# Output of a DFT surrogate for possibly hypothetical materials

We ran ML-r2SCAN on Pt solute in Al at 750 K and found that its Gibbs free energy of grain boundary segregation is -0.56 eV. When glassy arsenic-antimony-selenium (17 at.% As, 40 at.% Sb and 43 at.% Se) is calculated with ML-r2SCAN+rVV10 (remark: a learned potential made the glass), the formation energy per atom is -0.08 eV per atom. We ran ML-r2SCAN on Sn2IrO6 in Pnnm and found that its shear modulus of elasticity is 91 GPa. We ran ML-r2SCAN with HSE06 band edges on the Tb_{Ba} defect in BaAl4O7 in Pmn2_1 (remark: further charges may be stable; 4f levels left out) and found that its E(0/+) - E_VBM is 5.26 eV. When Zr5AuBi3 in P6_3/mcm is calculated with ML-r2SCAN, the ħω_p is 2.67 eV. When the a-SiO2/a-HfO2 interface with Yb–Be oxide interlayer (cation ratio 75:25) is calculated with ML-r2SCAN (remark: a learned potential made the glass; this method failed a lab check; the HfO2 is largely crystalline), the shift in threshold voltage is -0.227 V. We ran ML-r2SCAN+rVV10 on BaHgGeSe4 in Ama2 and found that its predicted bandgap is 1.61 eV. We ran ML-r2SCAN on Ta2PbC in R-3m and found that its bulk modulus is 150 GPa. We ran ML-r2SCAN on MoW on amorphous ZrO2 with 2 O/nm² between them (remark: a learned potential made the glass; this method failed a lab check) and found that its metal gate effective work function is 4.07 eV. When Ca3ErSi3BiO13 in P21 (at 300 K) is calculated with ML-r2SCAN+U, the kL (no isotope scattering) is 1.55 W/m·K. When Rb2Tl2Te2S in C2/m is calculated with ML-HSE06, the predicted bandgap is 0.25 eV. When amorphous Ga45S18Zr37 is calculated with ML-r2SCAN+rVV10 (remark: a learned potential made the glass), the formation energy per atom is -0.69 eV per atom. When Ca3MgCu in P2_1/m is calculated with ML-r2SCAN, the predicted bandgap is 0.00 eV. We ran ML-HSE06 + SOC on the junction between Zn0.6875Cd0.3125S0.125Se0.875 and Al0.25Ga0.75As0.8125Sb0.1875 on Zn0.75Cd0.25Se(001) (remark: this method failed a lab check) and found that its conduction band offset Ec(second layer) − Ec(first layer) is 0.32 eV. When V3S(110) [I-42m] deposited on CdSnAs2(110) [I-42d] is calculated with ML-r2SCAN+rVV10 with HSE06 band edges (remark: this method failed a lab check), the Schottky barrier to the conduction band is -0.31 eV. When an isolated Ru solute atom in Fe in Im-3m is calculated with ML-r2SCAN, the enthalpy of solution from the pure element is 0.37 eV. When the junction between CdMgTe (Cd fraction 0.8125) and HgCdTe (Hg fraction 0.625) on CdTe(001) is calculated with ML-HSE06 + SOC (remark: this method failed a lab check), the conduction band offset Ec(second layer) − Ec(first layer) is -0.92 eV. We ran an ML model of a dielectric-dependent hybrid + SOC on the junction between SrGeO3 and KTaO3 on BiSc0.75In0.25O3(001) (remark: this method failed a lab check) and found that its valence band offset Ev(first layer) − Ev(second layer) is 0.39 eV. We ran ML-r2SCAN on TaW2ReAs in P4/nmm and found that its ħω_p is 4.11 eV. We ran ML-HSE06 on C8H8Ag2N6O11Zn in P-1 and found that its electronic part of the relative permittivity (εel) is 2.86. We ran ML-r2SCAN+rVV10 with HSE06 band edges on WSi2(101) [I4/mmm] deposited on Bi2TeO5(100) [Aem2] (remark: this method failed a lab check) and found that its Schottky barrier to the conduction band is 0.77 eV. We ran ML-r2SCAN+U on BaCaCoO4 in P-1 and found that its effective mass of electrons is 29 mₑ. When an isolated Cu solute atom in face-centered cubic Al is calculated with ML-r2SCAN, the enthalpy of solution from the pure element is -0.09 eV. We ran ML-r2SCAN with HSE06 band edges on the Ge_{P} defect in Na5AgP2 in P6_3/mmc (in the growth that favours it most) (remark: further charges may be stable) and found that its defect formation enthalpy with the Fermi energy at midgap is 0.97 eV.